Compound; Symmetry; Method; Hole eff. mass (ab plane) [m0]
Cs3Ba2Cu3Br10; R-3m, rhombohedral; ML-r2SCAN+rVV10; 7.2
In2OSeF2; P63/m, hexagonal; ML-r²SCAN; 8.7
RbLiCaTe2; I-4m2; ML-r2SCAN+rVV10; 2.11
TlGaMo2Se8; P-3m1, trigonal; ML-r2SCAN+U; 0.97
Cs6MgCl8; R-3, rhombohedral; ML-r2SCAN+rVV10; 16.1
Tl2RaO2; R-3m; ML-r2SCAN+rVV10; 0.93
Gd3MnAlTe7; P63, hexagonal; ML-r²SCAN; 1.28
Ba3Na3TaS2O10; P3m1, trigonal; ML-r²SCAN; 2.63
ScYN2; R-3m; ML-r²SCAN; 0.56
KLi2CuO2; I4mm, tetragonal; ML-r²SCAN; 4.5
NaZn2(BO3)Br2; R32; ML-r²SCAN; 2.43
RbTlCdBr4; I4mm; ML-r2SCAN+rVV10; 1.25